Machine-learning estimates, not calculations

the Mg(0001)/Tl(10-11) interface was studied in estimated r2SCAN+rVV10, where its work of separation equals 0.98 J/m2. P42/nmc Nb4O5(100) on Ia-3 AgSbF6(110) was studied in estimated r2SCAN+rVV10 (remark: this method failed a lab check: work of separation), where its work of separation equals 3.86 J/m2.